Estimated by a model fitted to DFT

Crystal, Method, Remark, Result
Pm-3m LaMg(110) on P4/mmm NbIr(110), ML-r2SCAN+rVV10, -, separation work 2.98 J/m2
Re(0001) on La-ended La2SiO5(010) (X1 oxyorthosilicate structure), ML-r2SCAN+rVV10, this method failed a lab check: a work of adhesion's change between two substrates, ideal work of separation (W_sep) 1.19 J/m2